Values estimated by a neural network:

compound & space group & system & method & formation energy without structural relaxation [eV] \\
\hline
Ba3Pd4Bi2Sb2 & P-3m1 & neutral Sb vacancy, Sb-rich & ML-r2SCAN & 2.31 \\
Cu2HgS4Sn & No. 121 & neutral S monovacancy, in the sulfur-rich limit & ML-r2SCAN & 2.56 \\
aluminium nitride & No. 63 & neutral N monovacancy, in the nitrogen-rich limit & ML-r2SCAN & 6.1 \\
AuGeTe & No. 129 & neutral Ge monovacancy, in the germanium-rich limit & ML-r2SCAN & 0.87 \\
Al3Ca3Pt & No. 12 & neutral Pt monovacancy, in the platinum-rich limit & ML-r2SCAN & 3.43 \\
Ga3P & No. 82 & neutral P monovacancy, in the phosphorus-rich limit & ML-r2SCAN & 3.10 \\
Bi3Br2KO4 & No. 38 & neutral Bi monovacancy, in the bismuth-rich limit & ML-r2SCAN & 7.9 \\
Sr5Sb3 & P63/mcm & neutral Sb vacancy, Sb-rich & ML-r2SCAN+rVV10 & 4.21 \\
LaMg14Ni & Amm2 & neutral Mg vacancy, Mg-rich & ML-r2SCAN & 0.88 \\
Si6Y & No. 221 & neutral Si monovacancy, in the silicon-rich limit & ML-r2SCAN & 0.83 \\
Al2B3Ti2 & No. 12 & neutral B monovacancy, in the boron-rich limit & ML-r2SCAN & 2.34 \\
SrAg2CuV2O8 & P1 & neutral O vacancy, O-rich & ML-r2SCAN & 4.16 \\